Crystal, Symmetry, Method, Interband imaginary permittivity ε″ at 0.5 eV
AsPd2P2, No. 123, ML-r2SCAN, 39.8
SnTaTe4, No. 12, ML-r2SCAN+rVV10, 26.7
Cr4InGeC2, P-6m2, ML-r2SCAN, 44.0
Hf3Zr4Sc5NiRu2, No. 189, ML-r2SCAN, 79
Ti2ZnRu, No. 139, ML-r2SCAN, 46
Sr5Ga3, No. 140, ML-r2SCAN, 40.2
Y2AlNiP4, No. 10, ML-r2SCAN, 23.9
Pt5Cu2Si, No. 55, ML-r2SCAN, 106
HoBa, No. 221, ML-r2SCAN, 32.1
MoPd6Pt2, No. 12, ML-r2SCAN, 138
VRh3Ga2, P4/mmm, ML-r2SCAN, 42.1
Mg2Pt4AgGa3, P-4m2, ML-r2SCAN, 73
Zr2Ta3Ti3V16, No. 129, ML-r2SCAN, 103
La8Sn3SbS4, No. 166, ML-r2SCAN+rVV10, 13.0
LaHfTaIr2, No. 119, ML-r2SCAN, 40.8
Ba6Ta3VGe4Au8, No. 35, ML-r2SCAN, 25.5
Y4Sc5In2Cu6, No. 59, ML-r2SCAN, 61
Y3Ag3Pt8, No. 71, ML-r2SCAN, 75
Ta3Zn5, Cmmm, ML-r2SCAN, 52
Ni5Ir3Pt2Rh5, P-42m, ML-r2SCAN, 214
La2ZrRh4Ge3, P-4m2, ML-r2SCAN, 51
Ti4Mo4Ru, No. 69, ML-r2SCAN, 96
BaRhGeN, P4/nmm, ML-r2SCAN, 9.1
Sr2Ni3RhSn4, No. 115, ML-r2SCAN, 69
SrPd2Ge2, No. 129, ML-r2SCAN, 68
TaMn5Co2IrRu, No. 12, ML-r2SCAN, 65
Sr3Ni2, Cmmm, ML-r2SCAN, 43.2
Sr4Te3, No. 166, ML-r2SCAN+rVV10, 6.6
Sr2PdIr2, No. 12, ML-r2SCAN, 26.7
V2PtNa, No. 225, ML-r2SCAN, 36.2
ErTi, No. 63, ML-r2SCAN, 43.2
SrFe3P, No. 99, ML-r2SCAN, 28.4